Surrogate-model predictions (not simulated directly).

Within ML-r²SCAN, amorphous Zn56Ta44 oxide (remark: a learned potential made the glass) is found to have a static relative permittivity ε_r of 16.7. a-Y-Te-O (cation ratio Y:Te = 57:43) was studied in ML-r²SCAN (remark: a learned potential made the glass), where its static relative permittivity ε_r equals 17.1. Within ML-r²SCAN, amorphous As79Zn21 oxide (remark: a learned potential made the glass) is found to have a static relative permittivity ε_r of 9.0. a-B0.5N0.5:H (14 at.% H, mass density 2.310 g cm⁻³) was studied in ML-r²SCAN (remark: a learned potential made the glass), where its static relative permittivity ε_r equals 6.46. Within ML-r²SCAN, amorphous Ba54Zn30Si16 oxide (remark: a learned potential made the glass) is found to have a static relative permittivity ε_r of 14.3. Within ML-r²SCAN, a-Zr-Si-La-O (cation ratio Zr:Si:La = 53:35:12) (remark: a learned potential made the glass) is found to have a static relative permittivity ε_r of 15.2. a-Zn-Y-W-O (cation ratio Zn:Y:W = 48:33:19) was studied in ML-r²SCAN (remark: a learned potential made the glass), where its static relative permittivity ε_r equals 16.6. amorphous germanium-arsenic-selenium (45 at.% Ge, 9 at.% As and 46 at.% Se) was studied in ML-r²SCAN (remark: a learned potential made the glass), where its static relative permittivity ε_r equals 18.3. Within ML-r²SCAN, amorphous Ba-doped SiO2 (4 cation % Ba) (remark: a learned potential made the glass) is found to have a static relative permittivity ε_r of 4.31. a-Zr-Bi-Si-Hf-O (cation ratio Zr:Bi:Si:Hf = 63:23:7:7) was studied in ML-r²SCAN (remark: a learned potential made the glass), where its static relative permittivity ε_r equals 22.9. Within ML-r²SCAN, amorphous germanium-silicon-selenium-sulfur (18 at.% Ge, 8 at.% Si, 45 at.% Se and 29 at.% S) (remark: a learned potential made the glass) is found to have a static relative permittivity ε_r of 6.22. a-Si-B-Li-O (cation ratio Si:B:Li = 74:19:7) was studied in ML-r²SCAN (remark: a learned potential made the glass), where its static relative permittivity ε_r equals 4.01. a-Ta-La-Ba-Si-O (cation ratio Ta:La:Ba:Si = 71:12:10:7) was studied in ML-r²SCAN (remark: a learned potential made the glass), where its static relative permittivity ε_r equals 17.2. Within ML-r²SCAN, amorphous Hf67In20Sn13 oxide (remark: a learned potential made the glass) is found to have a static relative permittivity ε_r of 17.8. a-In-Ga-W-O (cation ratio In:Ga:W = 43:38:19) was studied in ML-r²SCAN (remark: a learned potential made the glass), where its static relative permittivity ε_r equals 13.8. Within ML-r²SCAN, amorphous Sr-doped ZrO2 (4 cation % Sr) (remark: a learned potential made the glass) is found to have a static relative permittivity ε_r of 23.6. a-Al29.3B12O52.3N6.5 was studied in ML-r²SCAN (remark: a learned potential made the glass), where its static relative permittivity ε_r equals 7.35. a-P27.6Al3.8O56.2N12.3 was studied in ML-r²SCAN (remark: a learned potential made the glass), where its static relative permittivity ε_r equals 5.03. a-Ga-Sn-O (cation ratio Ga:Sn = 63:37) was studied in ML-r²SCAN (remark: a learned potential made the glass), where its static relative permittivity ε_r equals 12.9. Within ML-r²SCAN, amorphous strontium-selenium (32 at.% Sr and 68 at.% Se) (remark: a learned potential made the glass) is found to have a static relative permittivity ε_r of 14.3. Within ML-r²SCAN, a-Si-W-Ba-O (cation ratio Si:W:Ba = 58:26:16) (remark: a learned potential made the glass) is found to have a static relative permittivity ε_r of 6.87. a-Ti-Ta-Ge-Nb-O (cation ratio Ti:Ta:Ge:Nb = 49:29:15:7) was studied in ML-r²SCAN (remark: a learned potential made the glass), where its static relative permittivity ε_r equals 20.3. a-Sn-Hf-Ca-O (cation ratio Sn:Hf:Ca = 59:29:12) was studied in ML-r²SCAN (remark: a learned potential made the glass), where its static relative permittivity ε_r equals 15.4. a-Si-B-Al-O (cation ratio Si:B:Al = 67:23:10) was studied in ML-r²SCAN (remark: a learned potential made the glass), where its static relative permittivity ε_r equals 3.88. Within ML-r²SCAN, amorphous tin-germanium-selenium (13 at.% Sn, 33 at.% Ge and 54 at.% Se) (remark: a learned potential made the glass) is found to have a static relative permittivity ε_r of 23.5. a-Si-Nb-Sc-Ti-O (cation ratio Si:Nb:Sc:Ti = 55:29:12:4) was studied in ML-r²SCAN (remark: a learned potential made the glass), where its static relative permittivity ε_r equals 8.5. Within ML-r²SCAN, a-Si-In-O (cation ratio Si:In = 53:47) (remark: a learned potential made the glass) is found to have a static relative permittivity ε_r of 8.8. Within ML-r²SCAN, amorphous Ta48Lu41Al11 oxide (remark: a learned potential made the glass) is found to have a static relative permittivity ε_r of 15.8. Within ML-r²SCAN, a-Ge37.7Zr2O22.3N38 (remark: a learned potential made the glass) is found to have a static relative permittivity ε_r of 11.2. amorphous silver-antimony-tellurium-selenium (17 at.% Ag, 7 at.% Sb, 12 at.% Te and 64 at.% Se) was studied in ML-r²SCAN (remark: a learned potential made the glass), where its static relative permittivity ε_r equals 23.4. amorphous Hf39Si38Ge23 oxide was studied in ML-r²SCAN (remark: a learned potential made the glass), where its static relative permittivity ε_r equals 8.5. Within ML-r²SCAN, a-Si-Al-Ca-O (cation ratio Si:Al:Ca = 55:26:19) (remark: a learned potential made the glass) is found to have a static relative permittivity ε_r of 6.41.